Estimates for ideal, clean interfaces

## Pb2OClF(010) covered by Sr3As4(110)
ML-predicted r2SCAN+rVV10 results
work of separation: 0.8 J/m²

## Ru2Si(001) covered by ZrGe(001)
ML-predicted r2SCAN+rVV10 results
work of separation: 3.24 J/m²

## RbTbS2(10-14) covered by SnWO4(010)
ML-predicted r2SCAN+rVV10 results
work of separation: 0.33 J/m²

## Re-ended ReB2(0001) with a Cu(001) overlayer
ML-predicted r2SCAN+rVV10 results
remark: this method has passed no lab check, and failed one on pairs that react
work of separation: 4.4 J/m²